formula & symmetry & case & functional & adsorption energy of N by RPBE [eV] \\
\hline
Nb3TeS & P21/m & (001) surface & ML-RPBE & -0.2 \\